Properties predicted by machine learning for possibly hypothetical materials:

Crystal, Space group, Method, Remark, Result
K2 Mn2 O7, Fd-3m, ML-HSE06, -, predicted band gap Eg 0.07 eV
"crystalline Ni3Pt on ZrO2, with 7 interfacial O atoms per nm²", -, ML-r2SCAN, a learned potential made the glass, unrelaxed W_sep 2.21 J/m2
GaP/Al0.4375Ga0.5625As on GaAs(001), -, ML-HSE06 + spin-orbit coupling, this method failed a lab check, conduction band discontinuity ΔEc (positive if higher in Al0.4375Ga0.5625As) 0.35 eV
Fe3 Ge9 Hf9 Pd2 Pt13, Cmc21, ML-r2SCAN, -, modulus of rigidity 65 GPa
Mg2Cd4Hg3Te9, Cmc21, ML-r2SCAN+rVV10, without LO-TO splitting, highest-frequency Γ mode without LO–TO splitting 260 cm^-1
In0.625Al0.375As0.75Sb0.25/AlSb on InP(001), -, ML-HSE06 + spin-orbit coupling, this method failed a lab check, conduction band discontinuity ΔEc (positive if higher in AlSb) 0.48 eV
Ag12 Ca8 O3 Pa4 S21, P-1, ML-r2SCAN, -, electron effective mass m* 15.0 m_e
Au4 Cd3 Ga1 Sr2, R-3m, ML-r2SCAN, -, predicted band gap Eg 0.00 eV